ML estimates for known or invented materials (not first-principles results).

Calculations on the ZnC4N2H4Cl2 bilayer with ML-r2SCAN+rVV10 (remark: this method failed a lab check) yield a work of separation of 0.291 J/m².